Estimated by a model fitted to DFT

| Formula | Theory | Remark | Result |
|---|---|---|---|
| I4/mmm NbGa3(112) on Pm-3m HoHg(100) | surrogate r2SCAN+rVV10 | - | work of separation (WoS) 2.88 J/m² |
| P63/mmc Pt2B(0001) on P63/mmc Ti3SiC2(0001) | surrogate r2SCAN+rVV10 | - | work of separation (WoS) 6.07 J/m² |
| MoC (11-20) grown on Ta2Ni (211) | surrogate r2SCAN+rVV10 | - | work of separation (WoS) 5.2 J/m² |
| Pnma FeB(001) on P63/mmc Ho(10-10) | surrogate r2SCAN+rVV10 | - | work of separation (WoS) 3.55 J/m² |
| Fm-3m Pt(111) on P63/mmc Er(10-10) | surrogate r2SCAN+rVV10 | - | work of separation (WoS) 5.27 J/m² |
| Pnnm CuSe2(010) on R-3 CaMgC2O6(10-11) | surrogate r2SCAN+rVV10 | this method failed a lab check: work of separation | work of separation (WoS) 0.28 J/m² |
| Tl (10-10) grown on HfSiS (001) | surrogate r2SCAN+rVV10 | - | work of separation (WoS) 0.53 J/m² |
| CoSn2 (101) grown on CuAl (10-1) | surrogate r2SCAN+rVV10 | - | work of separation (WoS) 1.93 J/m² |
| PtSn (10-11) grown on InGaO3 (0001) | surrogate r2SCAN+rVV10 | this method failed a lab check: work of separation | work of separation (WoS) 1.2 J/m² |
| hexagonal MoTe2 (0001) grown on CsGeI3 (11-20) | surrogate r2SCAN+rVV10 | - | work of separation (WoS) 0.16 J/m² |
| Cu (111) on CaF2 (110) | surrogate r2SCAN+rVV10 | this method failed a lab check: a work of adhesion's change between two substrates | interfacial cleavage energy 0.52 J/m² |
| ZrC (100) grown on CdSnAs2 (100) | surrogate r2SCAN+rVV10 | this method failed a lab check: work of separation | work of separation (WoS) 1.16 J/m² |